Estimated by a model fitted to DFT

| Compound | Symmetry | Case | Theory | Remark | Result |
|---|---|---|---|---|---|
| zinc-blende AlAs | - | complex of a vacancy on the Al sublattice and Ge at a site normally held by Al at nearest-neighbour separation | ML-estimated HSE06 | shallow levels aren't counted | transition level below conduction band (+1/0) 1.75 eV |
| CdTe | - | interstitial Hf atoms, q = +4, zinc-blende | ML-r2SCAN | - | migration barrier 1.59 eV |
| monoclinic ZrO2 | P21/c | complex of In in place of one Zr atom and substitutional W on the Zr sublattice | estimated HSE06 | shallow levels aren't counted | ε(+2/+1) − E_V 0.25 eV |
| β-Ga2O3 | - | Cl on O's site next to Ta on Ga's site | surrogate HSE06 | shallow levels aren't counted | transition level above valence band (+3/+2) 2.86 eV |
| anatase (TiO2) | - | B atom occupying a Ti site paired with Sc at a Ti site | ML-estimated HSE06 | shallow levels aren't counted | thermodynamic 0/-2 level above the valence band 1.29 eV |
| MgO | Fm-3m | Ga on Mg's site next to interstitial C | ML-HSE06 | - | binding energy in the neutral charge state 2.44 eV |
| orthorhombic Si2N2O | - | Ag at a Si site paired with B on the Si site | ML-predicted HSE06 | shallow levels aren't counted | position of the -2/-3 level above the VBM 3.27 eV |
| bulk 2H-WSe2 | - | Ti occupying one W site adjacent to Ta substituting for W | ML-predicted HSE06 | - | binding energy (positive if they attract) (between neutral defects) 0.09 eV |
| InGaZnO4 | P2/m | Mg occupying one In site immediately neighbouring N occupying one O site, an ordered alloy | ML-estimated HSE06 | shallow levels aren't counted | transition level above valence band (-1/-2) 2.75 eV |
| HfZrO4 | - | mobile interstitial Ar carrying total charge 0, ordered ferroelectric | ML-estimated r2SCAN | - | hopping barrier for long-range diffusion 1.54 eV |
| zircon-type HfSiO4 | - | substitutional Sb on the Si sublattice beside Ag replacing a Hf atom | ML-predicted HSE06 | shallow levels aren't counted | charge transition level (+1/0) below the conduction band minimum 6.86 eV |
| TaC | Fm-3m | Au substituting C and migrating via a C vacancy, rock-salt | surrogate r2SCAN | - | activation energy for migration 3.97 eV |
| bixbyite In2O3 | - | nearest-neighbor pair of Si at an O site and Be at an In site | surrogate HSE06 | shallow levels aren't counted | thermodynamic +5/+3 level above the valence band 1.73 eV |
| SiGe | - | interstitially diffusing Ni [+2], ordered zinc-blende | estimated HSE06 | - | migration enthalpy 0.65 eV |
| C | Fd-3m | Ti migration by the interstitial mechanism, diamond-cubic, charge +1 | estimated HSE06 | - | migration barrier 1.97 eV |
| ZnTe | F-43m | vacancy-mediated S_Te (V_Te partner) in charge state +2, zinc-blende | ML-predicted HSE06 | - | rate-limiting migration barrier 1.44 eV |
| monoclinic HfO2 | P21/c | C_i-Cr_i pair | surrogate HSE06 | - | binding energy (positive if they attract) (C_i(0) + Cr_i(+1) → C_i–Cr_i(+1)) 1.22 eV |
| tetragonal SrTiO3 | - | Al on Ti's site next to B on Ti's site | estimated HSE06 | shallow levels aren't counted | +1/0 level below the conduction band minimum 2.86 eV |
| hexagonal La2O3 | - | C_O-V_La complex | ML-estimated HSE06 | shallow levels aren't counted | (-3/-4) level measured from the valence band maximum 3.93 eV |
| silicon | - | first-neighbour pair formed by one Cu atom in an interstitial position and one Cu atom in an interstitial position | ML-HSE06 | - | binding energy of the neutral pair 0.63 eV |
| α-quartz GeO2 | P3121 | Nb at a site normally held by Ge directly beside the F_O substitutional defect | surrogate HSE06 | - | binding energy with pair and constituents neutral 2.43 eV |
| zinc-blende InP | - | Ga replacing a P atom next to Ga in place of one P atom | ML-HSE06 | - | binding energy for Ga_P(-1) + Ga_P(0) → Ga_P–Ga_P(-1) 0.67 eV |
| 4H-SiC | - | one Ag atom in place of a host Si atom as a nearest neighbour of Al substituting for Si | surrogate HSE06 | - | binding energy (attraction positive) for Ag_Si(+1) + Al_Si(-1) → Ag_Si–Al_Si(0) 0.49 eV |
| fluorite CeO2 | - | nearest-neighbour pair of one Hf atom in place of a host Ce atom and one Si atom in place of a host O atom | ML-estimated HSE06 | shallow levels aren't counted | (0/-1) level measured from the valence band maximum 2.8 eV |
| h-BN | - | Nb on B's site next to Si on B's site | ML-HSE06 | shallow levels aren't counted | thermodynamic -1/-2 level above the valence band 5.53 eV |
| CuAu-I ordered InGaAs2 | P-4m2 | single K atom replacing Ga next to the N_As substitutional defect, an ordered alloy | ML-estimated HSE06 | shallow levels aren't counted | depth of the 0/-1 level below the CBM 0.35 eV |
| Sc2O3 | Ia-3 | W_Sc bound to a nearest-neighbour Sc vacancy in charge state -2, bixbyite | ML-estimated HSE06 | - | diffusion barrier 3.24 eV |
| zinc-blende GaAs | - | Lu-on-Ga substitution as a nearest neighbour of a single Li interstitial | ML-HSE06 | - | binding energy of the pair in charge state +1 0.09 eV |
| wurtzite GaN | P63mc | interstitial Ni next to interstitial Ni | ML-estimated HSE06 | - | binding energy (positive if they attract) (Ni_i(0) + Ni_i(+1) → Ni_i–Ni_i(+1)) 0.35 eV |
| Cu2O | Pn-3m | 1NN complex of one Ni atom in an interstitial position with Cl substituting for O | estimated HSE06 | shallow levels aren't counted | transition level above valence band (+1/0) 1.13 eV |
| cubic Y2O3 | Ia-3 | Be_Y substitutional defect adjacent to Mo on the Y sublattice | ML-HSE06 | - | energy lowering upon pairing, Be_Y(-1) + Mo_Y(-2) → Be_Y–Mo_Y(-3) 0.14 eV |
| wurtzite ZnO | - | Cu interstitial directly beside an extra Cr atom between lattice sites | surrogate HSE06 | - | pair binding energy (Cr_i(0) + Cu_i(+1) → Cr_i–Cu_i(+1)) 0.44 eV |